Surrogate-model predictions

estimated HSE06 run on α-Al2O3, Li_Al-Se_O complex (remark: shallow levels aren't counted) finished: position of the +2/0 level above the VBM = 1.86 eV
surrogate HSE06 run on 3C-SiC, single C interstitial with the Ge-on-Si substitution as its nearest neighbour (remark: shallow levels aren't counted) finished: location of ε(0/-1) above the valence band edge = 2.01 eV